Estimated by a model fitted to DFT

F4̄3m BeSe(110)/Pbcn Rh₂O₃(001) by ML-estimated r2SCAN+rVV10 → W_sep 2 J m⁻²
Im3̄m Na(110)/Pm3̄n Mo₃Ge(100) by ML-estimated r2SCAN+rVV10 → W_sep 1.61 J m⁻²